Machine-learning estimates for possibly hypothetical materials (not simulated directly).

We ran ML-r²SCAN on Ga2Mg2O5 (space group No. 46) and found that its absolute infrared intensity of the most intense band is 787 km/mol.
We ran ML-r²SCAN on aluminum vanadate (space group No. 82) and found that its absolute infrared intensity of the most intense band is 3792 km/mol.
We ran ML-r²SCAN+U and HSE06 on CoNa6O4 (space group No. 137) and found that its absolute infrared intensity of the most intense band is 903 km/mol.
When CuSr2P2O8 (space group No. 2) is calculated with ML-r²SCAN and HSE06, the absolute infrared intensity of the most intense band is 1745 km/mol.
When NbTlTeO6 (space group No. 46) is calculated with ML-r²SCAN, the absolute infrared intensity of the most intense band is 1870 km/mol.
We ran ML-r²SCAN+rVV10 and HSE06 on SnPdSe3 (space group No. 12) and found that its absolute infrared intensity of the most intense band is 185 km/mol.
We ran ML-r²SCAN and HSE06 on BaCrSeO6 (space group C2) and found that its absolute infrared intensity of the most intense band is 1447 km/mol.
When Re2Tb2O7 (space group No. 88) is calculated with ML-r²SCAN+U and HSE06, the absolute infrared intensity of the most intense band is 3631 km/mol.
We ran ML-r²SCAN on NaZnCl3 (space group R-3) and found that its absolute infrared intensity of the most intense band is 321 km/mol.
We ran ML-r²SCAN on Cs2SCl2O6 (space group No. 160) and found that its absolute infrared intensity of the most intense band is 2327 km/mol.
When CdVDy2O6 (space group No. 10) is calculated with ML-PBEsol+U, the absolute infrared intensity of the most intense band is 1511 km/mol.
When Cs6Hg4Se7S3 (space group P-62m) is calculated with ML-r²SCAN+rVV10 and r²SCAN, the absolute infrared intensity of the most intense band is 376 km/mol.
When Zn2NiP2O8 (space group No. 2) is calculated with ML-r²SCAN+U and HSE06, the absolute infrared intensity of the most intense band is 1645 km/mol.
When Zr3Pb5C2O15 (space group No. 43) is calculated with ML-r²SCAN, the absolute infrared intensity of the most intense band is 3936 km/mol.
We ran ML-r²SCAN on AgSiS (space group No. 62) and found that its absolute infrared intensity of the most intense band is 234 km/mol.
When NbTiO4 (space group No. 109) is calculated with ML-PBEsol+U, the absolute infrared intensity of the most intense band is 2636 km/mol.
We ran ML-r²SCAN on CdRb2SbH (space group No. 11) and found that its absolute infrared intensity of the most intense band is 968 km/mol.
We ran ML-r²SCAN on NiLiCl3 (space group No. 148) and found that its absolute infrared intensity of the most intense band is 491 km/mol.
We ran ML-r²SCAN on GaTl2La7Se7Cl16 (space group No. 14) and found that its absolute infrared intensity of the most intense band is 859 km/mol.
When Fe2GdO4 (space group No. 15) is calculated with ML-PBEsol+U, the absolute infrared intensity of the most intense band is 1111 km/mol.
We ran ML-r²SCAN on Zn7MgSe8 (space group No. 216) and found that its absolute infrared intensity of the most intense band is 1401 km/mol.
When Ca3NaSbO6 (space group No. 167) is calculated with ML-r²SCAN, the absolute infrared intensity of the most intense band is 1334 km/mol.
When Na4Al4NiP3Se6 (space group P-1) is calculated with ML-r²SCAN+rVV10 and PBEsol+U, the absolute infrared intensity of the most intense band is 706 km/mol.
When Al2MgSe2S2 (space group No. 5) is calculated with ML-r²SCAN, the absolute infrared intensity of the most intense band is 603 km/mol.
When Ni2CoMoO6 (space group Pc) is calculated with ML-r²SCAN+U and HSE06, the absolute infrared intensity of the most intense band is 1246 km/mol.
When HgAgSF (space group P4/nmm) is calculated with ML-r²SCAN, the absolute infrared intensity of the most intense band is 407 km/mol.
When Li8TaO6 (space group P-1) is calculated with ML-r²SCAN and HSE06, the absolute infrared intensity of the most intense band is 1494 km/mol.
When Mg4EuS5 (space group No. 12) is calculated with ML-r²SCAN, the absolute infrared intensity of the most intense band is 1034 km/mol.
When gallium phosphate (space group No. 14) is calculated with ML-r²SCAN, the absolute infrared intensity of the most intense band is 916 km/mol.
When PdNb2O6 (space group C2/c) is calculated with ML-r²SCAN, the absolute infrared intensity of the most intense band is 2981 km/mol.
When Y3Sc2Al3O12 garnet is calculated with ML-r²SCAN, the absolute infrared intensity of the most intense band is 3749 km/mol.
We ran ML-r²SCAN on Sc6MgSi2S14 (space group P3) and found that its absolute infrared intensity of the most intense band is 2602 km/mol.